MgHgSi2As4 (I-4), neutral Si-site vacancy (VSi), Si-rich chemical potentials by ML-r2SCAN+rVV10 → defect formation energy 2.3 eV